A fitted model's guesses for possibly hypothetical materials:

## rhombohedral RbTmS2 (0001) covered by orthorhombic RuSb2 (010)
ML-r2SCAN+rVV10 with HSE06 band edges results
remark: 4f levels left out
band offset VBM(RuSb2) − VBM(RbTmS2): -0.34 eV

## cubic BaSnO3 (100) covered by monoclinic Sb2AsS2 (20-1), coincidence cell 2
ML-r2SCAN+rVV10 with HSE06 band edges results
band offset VBM(Sb2AsS2) − VBM(BaSnO3): 2.60 eV

## orthorhombic YF3 (010) covered by cubic ZrO2 (110)
ML-r2SCAN+rVV10 with HSE06 band edges results
band offset VBM(ZrO2) − VBM(YF3): 3.53 eV

## Pm-3m RbMnF3(100) on I-42d CuInS2(110), fit 2
ML-r2SCAN+rVV10 with HSE06 band edges results
band offset VBM(RbMnF3) − VBM(CuInS2): -1.39 eV

## Ia-3 Dy2O3(110) on Pmc21 AlInN2(100) [wurtzite (11-20)]
ML-r2SCAN+rVV10 with HSE06 band edges results
remark: 4f levels left out
band offset VBM(Dy2O3) − VBM(AlInN2): -1.61 eV

## HoOI (0001) (R-3m) covered by β-SiB3 (110)
ML-r2SCAN+rVV10 with HSE06 band edges results
remark: 4f levels left out
band offset VBM(SiB3) − VBM(HoOI): 1.21 eV

## R-3m Ge4As2Te7(0001) on P3121 Se(10-10)
ML-r2SCAN+rVV10 with HSE06 band edges results
band offset VBM(Ge4As2Te7) − VBM(Se): 0.80 eV

## I41/amd LuPO4(110) on P3121 Te(10-10), fit 2
ML-r2SCAN+rVV10 with HSE06 band edges results
band offset VBM(LuPO4) − VBM(Te): -4.11 eV